A fitted model's guesses (not first-principles results)

compound; space group; theory; electron effective mass along [001] [m0]
BaRuTaO6; P312; ML-DFT-r2SCAN; 20
Se3CeCrN6; R-3c; ML-r²SCAN+rVV10; 12
orthorhombic K2BaCl4; Imma, orthorhombic; ML-r²SCAN+rVV10; 0.5
MgSO3; Ama2; ML-DFT-r2SCAN; 1.9
PbSnGeBr6; P-1; ML-r²SCAN+rVV10; 0.6
rhombohedral SrMgNH; R-3m, rhombohedral; ML-DFT-r2SCAN; 1.2
KTaGe3O9; P-6c2; ML-DFT-r2SCAN; 0.4
orthorhombic CaAc2H8; Immm, orthorhombic; ML-DFT-r2SCAN; 0.8